Estimated by a model fitted to DFT

Task: estimate the ML-estimated r2SCAN+rVV10 result for Pnma Cr3C2(001) on Pnma Ba3GeO(010) (remark: this method failed a lab check: work of separation).
Answer: interfacial work of separation 1.44 J/m²

Q: What does ML-estimated r2SCAN+rVV10 give for a monoclinic Sr₂Ru₃O₁₀ (100)/rhombohedral ZnSnF₆ (011̄2) stack (remark: this method failed a lab check: work of separation)?
A: The interfacial work of separation is 0.5 J/m².

Task: estimate the ML-estimated r2SCAN+rVV10 result for a cuprite Cu₂O (111)/palmierite-type Ba₃V₂O₈ (0001) stack.
Answer: interfacial work of separation 0.67 J/m²

Q: What does ML-estimated r2SCAN+rVV10 give for a delafossite PtCoO₂ (011̄2)/rhombohedral RbNdS₂ (101̄4) stack (remark: this method failed a lab check: work of separation)?
A: The interfacial work of separation is 0.89 J/m².

Task: estimate the ML-estimated r2SCAN+rVV10 result for a tetragonal Co₂B (101)/TaN (101̄0) (P6̄m2) stack.
Answer: interfacial work of separation 2.24 J/m²

Q: What does ML-estimated r2SCAN+rVV10 give for a cubic NiMnSb (111)/tetragonal Nb₅Si₃ (100) stack?
A: The interfacial work of separation is 3.48 J/m².

Q: What does ML-estimated r2SCAN+rVV10 give for Ti(0001) on B-ended ZrB2(0001) (aluminium diboride structure) (remark: this method has passed no lab check, and failed one on pairs that react)?
A: The interfacial work of separation is 7.07 J/m².

Q: What does ML-estimated r2SCAN+rVV10 give for a hexagonal Nb₅N₆ (0001)/hexagonal Na₃As (101̄0) stack (remark: this method failed a lab check: work of separation)?
A: The interfacial work of separation is 2.33 J/m².

Task: estimate the ML-estimated r2SCAN+rVV10 result for an oP₁₀-CrB₄ (101)/cubic RbF (100) stack (remark: this method failed a lab check: work of separation).
Answer: interfacial work of separation 0.44 J/m²

Q: What does ML-estimated r2SCAN+rVV10 give for a Sr (001)/HfSiO₄ (101) (zircon type) stack (remark: this method failed a lab check: a work of adhesion's change between two substrates)?
A: The interfacial work of separation is 1.43 J/m².

Task: estimate the ML-estimated r2SCAN+rVV10 result for a cubic NaCl (110)/tetragonal HfO₂ (001) stack.
Answer: interfacial work of separation 0.44 J/m²

Q: What does ML-estimated r2SCAN+rVV10 give for a hexagonal Hf (0001)/orthorhombic CrB (021) stack?
A: The interfacial work of separation is 6.7 J/m².

Q: What does ML-estimated r2SCAN+rVV10 give for Fm-3m K2S(110) on Fm-3m Rb2TeCl6(110)?
A: The interfacial work of separation is 0.23 J/m².

Task: estimate the ML-estimated r2SCAN+rVV10 result for a fcc Ni (100)/cubic Ir₃Ge₇ (110) stack.
Answer: interfacial work of separation 3.75 J/m²

Q: What does ML-estimated r2SCAN+rVV10 give for a rutile RuO₂ (110)/6H SiC (101̄0) stack (remark: this method failed a lab check: work of separation)?
A: The interfacial work of separation is 3.05 J/m².

Task: estimate the ML-estimated r2SCAN+rVV10 result for a C49 ZrSi₂ (010)/tetragonal ZrO₂ (100) stack (remark: this method failed a lab check: work of separation).
Answer: interfacial work of separation 1.78 J/m²

Task: estimate the ML-estimated r2SCAN+rVV10 result for a tetragonal W₅Si₃ (100)/orthorhombic ScSi (001) stack.
Answer: interfacial work of separation 2.22 J/m²

Q: What does ML-estimated r2SCAN+rVV10 give for an orthorhombic CaCl₂ (010)/cubic CaO (100) stack?
A: The interfacial work of separation is 0.27 J/m².

Task: estimate the ML-estimated r2SCAN+rVV10 result for P63/mmc Co(10-10) on P63/mmc BaAgSb(10-10) (remark: this method failed a lab check: work of separation).
Answer: interfacial work of separation 1.49 J/m²

Task: estimate the ML-estimated r2SCAN+rVV10 result for a hexagonal Mg (0001)/orthorhombic CoGe₂ (201) stack.
Answer: interfacial work of separation 1.86 J/m²

Q: What does ML-estimated r2SCAN+rVV10 give for a cubic YPt₃ (100)/orthorhombic BaTiO₃ (010) stack (remark: this method failed a lab check: work of separation)?
A: The interfacial work of separation is 1.49 J/m².

Q: What does ML-estimated r2SCAN+rVV10 give for a rhombohedral CaCN₂ (011̄2)/rhombohedral CuRhO₂ (101̄4) stack?
A: The interfacial work of separation is 0.67 J/m².

Task: estimate the ML-estimated r2SCAN+rVV10 result for I4/mcm Ir3Si(001) on Cmcm Gd3NbO7(010) (remark: this method failed a lab check: work of separation).
Answer: interfacial work of separation 1.55 J/m²

Q: What does ML-estimated r2SCAN+rVV10 give for I41/amd Sn(100) on Pnma HfSi(110)?
A: The interfacial work of separation is 1.66 J/m².

Task: estimate the ML-estimated r2SCAN+rVV10 result for a rhombohedral Ca₂PI (0001)/zinc-blende ZnTe (110) stack.
Answer: interfacial work of separation 0.15 J/m²

Task: estimate the ML-estimated r2SCAN+rVV10 result for a cubic ZnSe (111)B/hexagonal WS₂ (0001) stack.
Answer: interfacial work of separation 0.3 J/m²

Task: estimate the ML-estimated r2SCAN+rVV10 result for a cubic Mo₃Ge (100)/fcc Al (100) stack.
Answer: interfacial work of separation 3.82 J/m²

Task: estimate the ML-estimated r2SCAN+rVV10 result for a tetragonal CoGa₃ (001)/cubic ErNiSb (110) stack (remark: this method failed a lab check: work of separation).
Answer: interfacial work of separation 2.34 J/m²

Task: estimate the ML-estimated r2SCAN+rVV10 result for an orthorhombic Ta₃S₂ (010)/orthorhombic YGe₃ (010) stack.
Answer: interfacial work of separation 1.65 J/m²

Task: estimate the ML-estimated r2SCAN+rVV10 result for Fm-3m KCl(110) on Pnma SnS(100).
Answer: interfacial work of separation 0.26 J/m²

Task: estimate the ML-estimated r2SCAN+rVV10 result for a Na (110)/TiB (101) (FeB type) stack (remark: this method has passed no lab check, and failed one on pairs that react).
Answer: interfacial work of separation 1.34 J/m²

Q: What does ML-estimated r2SCAN+rVV10 give for a Pu2C3-type Y₂C₃ (110)/trigonal CdAs₂O₆ (101̄1) stack (remark: this method failed a lab check: work of separation)?
A: The interfacial work of separation is 3.82 J/m².